However they are worded, all statements below give machine-learned estimates of the named method's results, not calculations or measurements. Some random noise has been added.

For a single B interstitial and a single Al atom replacing Si on neighbouring sites in SiGe, ordered as zinc blende (the real alloy is random), the binding energy (separated minus paired, all defects neutral) at the ML-HSE06 level of theory is 1.8 eV.
We consider an extra Ta atom between lattice sites as a nearest neighbour of the Li interstitial in Si (Fd-3m), for which the ML-HSE06 pair binding energy (neutral charge states, negative if unbound) is 0.5 eV.
When germanium with the Co_Ge substitutional defect sitting right next to a single P atom replacing Ge is treated with ML-HSE06, the pair binding energy (neutral charge states, negative if unbound) is about 1.3 eV.
The predicted total cluster binding energy for a vacancy whose nearest neighbours include two S and one In in germanium (remark: all defects neutral), using ML-HSE06, is about 5.5 eV.
The short answer is that the ML-HSE06 binding energy (drop in energy from two distant neutral defects to one neutral pair) for Li substituting for Si adjacent to S at an interstitial site in Si (Fd-3m) is 3.27 eV.
We consider Ge containing an interstitial Cr atom attached to the vacancy-dopant cluster P3V, for which the ML-HSE06 incremental binding energy (separate cluster and interstitial minus the combined complex, all neutral) is 3.7 eV.
Next is Sc at an interstitial site in the first coordination shell of Na on the Si sublattice in silicon, where ML-HSE06 puts the neutral-pair binding energy at about 2.9 eV.
ML-HSE06 predicts the incremental interstitial binding energy for a single Sb4V defect in Si after capturing one Sc atom in an interstitial position (remark: all defects neutral) to be 1.60 eV.
The ML-HSE06 trap binding energy (last interstitial only, all species neutral, positive if trapped) for the Sc_i defect bound to a cluster of four Mg substituted next to a vacancy in silicon is 2.4 eV.
The predicted attachment energy (one extra neutral interstitial joining a neutral cluster, positive if bound) for the dopant-decorated vacancy MgV in Ge after capturing C at an interstitial site, using ML-HSE06, is 4.17 eV.
